ML estimates for materials that may not exist:

[ML-r2SCAN] RuSi2O6 (P21): saturation magnetisation μ_0M_s = 0.00 T
[ML-r2SCAN] Ta14Te2Pd4AuSe2 (P3m1): average imaginary part of the interband relative permittivity (800–2500 nm) = 37
[ML-r²SCAN+U] NiFe2(AsO4)2 (P21): ratio of bulk to shear moduli (K/G) = 2.4
[ML-r2SCAN] Hf4Ni4Bi7Sb (Pm): absorption cross section per unit volume of a small sphere in water from 700 to 1350 nm = 4.6 μm²/μm³
[ML-r²SCAN+rVV10] Mo(110)/W-terminated W2B(001) (remark: this method failed a lab check): interfacial work of adhesion (bounded above by 2γ of the metal) = 6 J/m2
[ML-r²SCAN+rVV10] amorphous Zr63Hf29Al8 oxide (remark: a learned potential made the glass): average bond distance = 2.11 Å
[ML-r2SCAN] ReCr2Rh9 (P4/mmm): reflectance (λ = 650 nm) = 72 %
[ML-r2SCAN] Cs3GeF7 (P4/mbm): speed of sound (transverse waves) = 1.5 km/s